Machine-learning estimates, not calculations

Crystal & Space group & System & Functional & Pairing energy (neutral pair from neutral constituents, isolated defects minus complex) [eV] \\
\hline
monoclinic hafnia & P2$_{1}$/c & Li$_{Hf}$-W$_{Hf}$ & estimated HSE06 & 4.53 \\